monoclinic NaIO$_4$ in P2$_1$/c | ML-r²SCAN | r2SCAN band gap without spin-orbit coupling 3.0 eV
monoclinic In$_4$N$_2$S$_3$ in C2/m | ML-r²SCAN | r2SCAN band gap without spin-orbit coupling 0.7 eV
rhombohedral Lu$_4$PbSe$_8$ in R32 | ML-r²SCAN | r2SCAN band gap without spin-orbit coupling 0.5 eV
orthorhombic InF in Cmcm | ML-r²SCAN | r2SCAN band gap without spin-orbit coupling 0.6 eV
Al4In3Hg3Te3Cl9 in I-4m2 | ML-r²SCAN | r2SCAN band gap without spin-orbit coupling 1.5 eV
monoclinic C$_{10}$H$_6$Br$_4$O$_4$S$_2$ in P2$_1$/c | ML-r²SCAN | r2SCAN band gap without spin-orbit coupling 2.3 eV
monoclinic Ga$_2$YO$_2$F$_4$ in C2/m | ML-r²SCAN | r2SCAN band gap without spin-orbit coupling 2.4 eV
monoclinic ordered Sr$_{0.25}$Ca$_{0.75}$SnO$_3$ in Pm | ML-r²SCAN | r2SCAN band gap without spin-orbit coupling 3.1 eV
tetragonal Cs2US4 in I4/mmm | ML-r²SCAN | r2SCAN band gap without spin-orbit coupling 0.6 eV
Ba3SmAlO6 in R-3c | ML-r²SCAN (remark: 4f levels left out) | r2SCAN band gap without spin-orbit coupling 3.9 eV
monoclinic AsH$_{18}$C$_{15}$NO$_8$ in P2$_1$/c | ML-r²SCAN | r2SCAN band gap without spin-orbit coupling 2.9 eV
trigonal ordered Cs$_{1.5}$Na$_{0.5}$WO$_4$ in P$\bar{3}$m1 | ML-r²SCAN | r2SCAN band gap without spin-orbit coupling 5.7 eV
tetragonal Na$_2$MgSiS$_4$ in I$\bar{4}$2m | ML-r²SCAN | r2SCAN band gap without spin-orbit coupling 3.6 eV
SbH26C16NO2 in Ama2 | ML-r²SCAN | r2SCAN band gap without spin-orbit coupling 3.6 eV
Sr2CuAgAs2 in P-6m2 | ML-r²SCAN | r2SCAN band gap without spin-orbit coupling 0.2 eV
monoclinic C$_{13}$H$_8$F$_2$Rh$_4$Se in C2/c | ML-r²SCAN | r2SCAN band gap without spin-orbit coupling 0.9 eV